Machine-learning estimates, not calculations

{"formula": "Pnnm PtGe2(010) on P6/mmm BaAg5(0001)", "xc": "surrogate r2SCAN+rVV10", "work of separation [J/m²]": 1.72}
{"formula": "tetragonal Sr₂ZnN₂(001) with a tetragonal YSi₂(001) overlayer", "xc": "surrogate r2SCAN+rVV10", "remark": "this method failed a lab check: work of separation", "work of separation [J/m²]": 1.83}
{"formula": "Fd-3m Ti2C(100) on Pm-3m CsAu(100)", "xc": "surrogate r2SCAN+rVV10", "remark": "this method failed a lab check: work of separation", "work of separation [J/m²]": 1.6}
{"formula": "orthorhombic Pt₃Ge₂(100) with a trigonal Ni₂In₃(0001) overlayer", "xc": "surrogate r2SCAN+rVV10", "work of separation [J/m²]": 2.84}
{"formula": "mullite-type Bi₂Al₄O₉(100) with a cubic CoAl(110) overlayer", "xc": "surrogate r2SCAN+rVV10", "remark": "this method failed a lab check: work of separation", "work of separation [J/m²]": 0.44}
{"formula": "Os(0001) on NiGe(011) (MnP structure)", "xc": "surrogate r2SCAN+rVV10", "remark": "this method has passed no lab check, and failed one on pairs that react", "work of separation [J/m²]": 3.06}
{"formula": "orthorhombic Ti₃B₄(001) with a cubic TiIr₃(110) overlayer", "xc": "surrogate r2SCAN+rVV10", "work of separation [J/m²]": 4.87}
{"formula": "D03 LaMg₃(110) with a cubic TiRu(111) overlayer", "xc": "surrogate r2SCAN+rVV10", "work of separation [J/m²]": 3.32}